Surrogate-model predictions

Task: estimate the ML-hybrid DFT (HSE06) result for the phosphorus-lanthanum pair (P(Si)–La(Si)) in 3C-silicon carbide.
Answer: binding energy of the complex for (La(Si)–P(Si))^{1+} from La(Si)^{0} + P(Si)^{1+} (energy cost of separating the pair) 0.36 eV